Estimated by a model fitted to DFT

At the surrogate r2SCAN+rVV10 level, a film of HfRu(100) on YB₄(001) shows a work of separation W_sep of 5.87 J m-2.

According to surrogate r2SCAN+rVV10, a film of Ag₃Sn(001) on Sb(0001) has a work of separation W_sep of 0.65 J m-2.

At the surrogate r2SCAN+rVV10 level, TiSi₂(111) (C49 type) with a Ce(001) overlayer (remark: this method has passed no lab check, and failed one on pairs that react) shows a work of separation W_sep of 3.01 J m-2.

According to surrogate r2SCAN+rVV10, Cmcm ZrSi2(001) on P63/mcm Ti5Si3(10-10) has a work of separation W_sep of 3.84 J m-2.

According to surrogate r2SCAN+rVV10, a film of TiW(110) [bcc (110)] on BaAg₂(011) has a work of separation W_sep of 1.93 J m-2.

According to surrogate r2SCAN+rVV10, Im-3m Nb(110) on Pnma PdGe(101) has a work of separation W_sep of 3.59 J m-2.

According to surrogate r2SCAN+rVV10, Fm-3m ZrN(100) on R-3m RbDyS2(10-11) (remark: this method failed a lab check: work of separation) has a work of separation W_sep of 0.76 J m-2.

According to surrogate r2SCAN+rVV10, a film of Ta₂C(101̄0) on TbAs(100) has a work of separation W_sep of 2.92 J m-2.

At the surrogate r2SCAN+rVV10 level, a film of TeO₃(011̄2) on monoclinic BiVO₄(010) shows a work of separation W_sep of 1.88 J m-2.

According to surrogate r2SCAN+rVV10, a film of Cu₃Al(021) on hexagonal MoS₂(0001) (remark: this method failed a lab check: work of separation) has a work of separation W_sep of 0.71 J m-2.

At the surrogate r2SCAN+rVV10 level, Fm-3m HfN(100) on I4/mmm Sr2TiO4(001) (remark: this method failed a lab check: work of separation) shows a work of separation W_sep of 1.13 J m-2.

According to surrogate r2SCAN+rVV10, a film of TaO₂(101) on ZnF₂(110) (remark: this method failed a lab check: work of separation) has a work of separation W_sep of 1.63 J m-2.

According to surrogate r2SCAN+rVV10, a film of ErSb(100) on cubic NbN(100) has a work of separation W_sep of 1.56 J m-2.

According to surrogate r2SCAN+rVV10, a film of MnO₂(100) on MnTiO₃(0001) has a work of separation W_sep of 0.94 J m-2.

According to surrogate r2SCAN+rVV10, a film of GaSb(110) on MnPS₃(001) has a work of separation W_sep of 0.21 J m-2.

At the surrogate r2SCAN+rVV10 level, Cmcm ZrGe2(010) on F-43m ScPtSb(110) (remark: this method failed a lab check: work of separation) shows a work of separation W_sep of 2.04 J m-2.